# Approximate values from a learned model for known or invented materials

When NiIr2Ge3 in R-3c, No. 167 is calculated with ML-DFT (r2SCAN), the cohesive energy with spin-orbit coupling is 5.05 eV/atom.

We ran ML-r2SCAN+rVV10 on NaBaI3 in Cmcm, No. 63 and found that its cohesive energy with spin-orbit coupling is 3.19 eV/atom.

We ran ML-r2SCAN+rVV10 on Ba4PtAs8 in Pmm2 and found that its cohesive energy with spin-orbit coupling is 3.93 eV/atom.

When Mg4WBi8 in Pmm2, No. 25 is calculated with ML-DFT (r2SCAN), the cohesive energy with spin-orbit coupling is 2.17 eV/atom.

When Y3Co3Cu10Sb2Ir2 in Cmcm, No. 63 is calculated with ML-DFT (r2SCAN), the cohesive energy with spin-orbit coupling is 4.41 eV/atom.

When Se6Ga8Ge in R-3 is calculated with ML-DFT (r2SCAN), the cohesive energy with spin-orbit coupling is 3.19 eV/atom.

When KAg3S2 in Pbcn, No. 60 is calculated with ML-DFT (r2SCAN), the cohesive energy with spin-orbit coupling is 3.04 eV/atom.

When MgHBr in R-3m, No. 166 is calculated with ML-r2SCAN+rVV10, the cohesive energy with spin-orbit coupling is 2.85 eV/atom.